Learned estimates of DFT results for known or invented materials

With ML-r²SCAN+rVV10, we obtain for Ca2Sc2MnH12Ru (Pc) a predicted Eg of 0.57 eV. With ML-r2SCAN meta-GGA, we obtain for Li3LaO3 (Pm-3m) a clamped-ion permittivity ε∞ computed with the r2SCAN functional of 4.03. With ML-r²SCAN with hybrid band edges, we obtain for amorphous Hf0.6Zr0.4O2 on InP (remark: a learned potential made the glass; this method failed a lab check) a band offset CBM(Hf0.6Zr0.4O2) − CBM(InP) of 2.39 eV. Calculations on an antimony substitutional on gallium (Sb_Ga) in rhombohedral As4CdGa4Se (R3m, no. 160) with ML-r²SCAN with HSE06 band edges (remark: further charges may be stable) yield a (0/+) level relative to the valence band maximum of 0.97 eV. With ML-r²SCAN+U, we obtain for trigonal Mg2MnNiO12Si4 (P312, no. 149) an electron effective mass of 16.0 m_e. Calculations on the La3Ca/a-SiO2 interface with ML-r2SCAN meta-GGA (remark: a learned potential made the glass; this method failed a lab check) yield a WF_eff of 3.06 eV. With an ML model of a dielectric-dependent hybrid with spin–orbit coupling, we obtain for the BaxPb1−xZrO3 (x = 0.5)–BaSnxTi1−xO3 (x = 0.25) heterointerface, pseudomorphic on PrScO3(001) (remark: this method failed a lab check) a band offset VBM(Ba0.5Pb0.5ZrO3) − VBM(BaSn0.25Ti0.75O3) of 0.63 eV. Calculations on the (0 1 1) surface of orthorhombic F12InMg4Na (P21212, no. 18) with ML-RPBE yield a *CH3 adsorption energy ΔE from RPBE of 1.33 eV.